The following values are all machine-learning estimates of the named functional's results, rather than calculations or measurements. Some random noise has been added.

In the case of the 1NN complex of a single Ca atom replacing Si with Cl at an interstitial site in silicon, the pair binding energy (neutral charge states, negative if unbound) from ML-predicted HSE06 is 2.49 eV.
Using ML-predicted HSE06, we find that the defect-pair binding energy for Bi on the La sublattice next to interstitial vanadium in hexagonal La2O3 (remark: all defects neutral) is 2.52 eV.
For a defect pair in Si (Fd-3m) with Ti at an interstitial site next to Hf occupying one Si site, ML-predicted HSE06 gives the defect binding energy (pair and separate parts all uncharged, positive means bound) as about 0.7 eV.
For a substitutional As atom at the boundary between Ge(001) and a film of Eu (bcc) (remark: an idealized interface), the ML-predicted r2SCAN interface segregation energy is -1.6 eV.
For one W atom in an interstitial position at the buried interface of Hf2Si-covered Ge(001) (remark: an idealized interface), the segregation energy (final minus initial energy as the dopant leaves the semiconductor interior for the best interface site) expected from ML-predicted r2SCAN is -2.99 eV.
The ML-predicted HSE06 number for the total binding energy (energy released on assembling the neutral cluster from isolated neutral defects) of a cluster of one In and three As substituted next to a vacancy in silicon is 6.9 eV.
The entry for a single In atom replacing Si at the interface between YCu5 (relaxed from COD 2106139) and Si(110) (remark: an idealized interface) records the ML-predicted r2SCAN best-site segregation energy as about -1.3 eV.
The ML-predicted r2SCAN value of the segregation energy (dopant energy at the best interface site minus that inside the semiconductor) for the Fe_i defect at the interface of HfGe2 on Si(001) (remark: an idealized interface) is -2.0 eV.
We report the ML-predicted r2SCAN+rVV10 work of separation after relaxation for In(101) bonded to B-ended Mo2B(001) (CuAl2 structure) with 1.4e15 atoms/cm² of P in between (remark: this method has passed no lab check, and failed one on pairs that react) as 0.8 J/m2.
Within ML-predicted HSE06, the complex binding energy (sum of the two neutral formation energies minus that of the neutral pair) for a single Pd interstitial as a nearest neighbour of one vanadium atom in place of a host Zr atom in ZrO2 comes to 0.97 eV.
Density functional theory with ML-predicted r2SCAN puts the interfacial work of separation for TiAl(101) on β-YF3-type YF3(010) with 8.1 atoms of S per square nanometre trapped beneath the film (remark: not checked against measurements) at 0.1 J/m².
Method: ML-predicted HSE06; property: binding energy (cost of moving the two defects far apart, all species neutral); structure: the Cr_La substitutional defect and Mo at an interstitial site on neighbouring sites in La2O3 (P-3m1); value: 3.9 eV.
For the work of separation (relaxed separated slabs minus the joined interface, per unit area, with the impurity on its preferred side) for Pb(001) on FeSi-type RhSi(110) with 1.2e15 B atoms per square centimetre trapped beneath the film (remark: not checked against measurements), the ML-predicted r2SCAN value is about 0.39 J/m².
The entry for an added Au atom on top of the layer immediately neighbouring Sr occupying one Mo site in monolayer MoS2 records the ML-predicted HSE06 neutral binding energy (referenced to the two isolated neutral defects, positive if pairing is favoured) as about 1.19 eV.
The value we adopt for the ML-predicted r2SCAN interface segregation energy of a single Na interstitial at the boundary between Si(110) and a film of YB12 (remark: an idealized interface) is -0.8 eV.
Our ML-predicted r2SCAN estimate of the work of separation (relaxed separated slabs minus the joined interface, per unit area, with the impurity on its preferred side) for AlF3(11-20) (rhombohedral trifluoride structure) coated with Zr(0001), with Mg at a coverage of 3/4 ML at the boundary (remark: not checked against measurements) is 0.8 J/m2.
Q: What is the ML-predicted HSE06 pair binding energy (energy of the isolated neutral defects minus that of the neutral pair) for the first-neighbour pair formed by the B interstitial and Zn occupying one Si site in SiO2? A: about 8.79 eV.
